monoclinic Sr2Cu(PO4)2 (#12), T = 300 K by ML-r2SCAN → tunnelling percent of conductivity 8.8